Surrogate-model predictions

{"compound": "Nb", "system": "diffusion of interstitial N", "method": "ML-predicted DFT-r2SCAN", "migration barrier [eV]": 1.29}
{"compound": "GeO2", "space_group": "P3_121", "system": "diffusion of interstitial Fe, α-quartz, net charge 0", "method": "ML-predicted DFT-HSE06", "migration barrier [eV]": 0.36}
{"compound": "BN", "space_group": "F-43m", "system": "V_{B}-mediated Y_{B} diffusion, zinc-blende, triply negative", "method": "ML-estimated DFT-HSE06", "migration barrier [eV]": 3.78}
{"compound": "SiC", "space_group": "F-43m", "system": "V_{C}-mediated Nb_{C} diffusion, 3C, net charge 0", "method": "surrogate DFT-r2SCAN", "migration barrier [eV]": 5.29}
{"compound": "InP", "system": "V_{P}-mediated Cl_{P} diffusion, singly positive", "method": "surrogate DFT-HSE06", "migration barrier [eV]": 2.25}
{"compound": "BeO", "space_group": "P6_3mc", "system": "diffusion of interstitial Pt, wurtzite, net charge 0", "method": "surrogate DFT-r2SCAN", "migration barrier [eV]": 1.09}
{"compound": "ZrO2", "space_group": "P4_2/nmc", "system": "diffusion of interstitial Ge, tetragonal, net charge 0", "method": "estimated DFT-HSE06", "migration barrier [eV]": 1.25}
{"compound": "W", "space_group": "Im-3m", "system": "Mn migration by the vacancy mechanism, bcc, on W's site, paired with a vacancy of W", "method": "surrogate DFT-r2SCAN", "migration barrier [eV]": 1.94}
{"compound": "Al5Y3O12", "space_group": "Ia-3d", "system": "diffusion of interstitial Sb, garnet, net charge +5", "method": "surrogate DFT-HSE06", "migration barrier [eV]": 1.96}
{"compound": "HfO2", "space_group": "Pca2_1", "system": "diffusion of interstitial Sr, polar orthorhombic, doubly positive", "method": "ML-predicted DFT-r2SCAN", "migration barrier [eV]": 2.02}
{"compound": "TiSi2", "space_group": "Fddd", "system": "Au migration by the vacancy mechanism, C54, on Ti's site, paired with a vacancy of Ti", "method": "estimated DFT-r2SCAN", "migration barrier [eV]": 4.44}
{"compound": "ZnTe", "system": "diffusion of interstitial W, singly positive", "method": "ML-DFT-r2SCAN", "migration barrier [eV]": 0.64}
{"compound": "ZnSe", "space_group": "F-43m", "system": "Ni migration by the vacancy mechanism, zinc-blende, on Zn's site, paired with a vacancy of Zn, charge 0", "method": "ML-estimated DFT-r2SCAN", "migration barrier [eV]": 1.66}
{"compound": "NiSi2", "space_group": "Fm-3m", "system": "V_{Si}-mediated Cu_{Si} diffusion, fluorite-type", "method": "ML-estimated DFT-r2SCAN", "migration barrier [eV]": 1.67}
{"compound": "MgO", "system": "diffusion of interstitial Cd, doubly positive", "method": "estimated DFT-r2SCAN", "migration barrier [eV]": 1}
{"compound": "Ti (titanium)", "space_group": "P6₃/mmc, No. 194", "system": "vacancy-mediated I diffusion on the Ti sublattice, hcp", "method": "ML-predicted DFT-r2SCAN", "migration barrier [eV]": 0.84}
{"compound": "Cu2O", "space_group": "Pn-3m", "system": "diffusion of interstitial Hf, cuprite, net charge +4", "method": "estimated DFT-HSE06", "migration barrier [eV]": 1.03}
{"compound": "Ge", "space_group": "Fd-3m", "system": "O migration by the vacancy mechanism, diamond-cubic, on Ge's site, paired with a vacancy of Ge, charge -1", "method": "ML-DFT-HSE06", "migration barrier [eV]": 1.24}
{"compound": "CaF2", "space_group": "Fm-3m", "system": "diffusion of interstitial Si, fluorite-type, doubly negative", "method": "ML-estimated DFT-HSE06", "migration barrier [eV]": 0.91}
{"compound": "AlAs", "system": "diffusion of interstitial Br, singly negative", "method": "ML-DFT-HSE06", "migration barrier [eV]": 1.11}
{"compound": "Al2O3", "space_group": "R-3c", "system": "diffusion of interstitial Cr, corundum, singly positive", "method": "surrogate DFT-r2SCAN", "migration barrier [eV]": 3.18}
{"compound": "ZnO", "system": "diffusion of interstitial Y, triply positive", "method": "ML-DFT-r2SCAN", "migration barrier [eV]": 1.03}
{"compound": "ZrSiO4", "space_group": "I4_1/amd", "system": "diffusion of interstitial Sb, zircon-type, singly negative", "method": "ML-DFT-HSE06", "migration barrier [eV]": 0.54}
{"compound": "Pt", "system": "V_{Pt}-mediated Nb_{Pt} diffusion", "method": "ML-DFT-r2SCAN", "migration barrier [eV]": 1.43}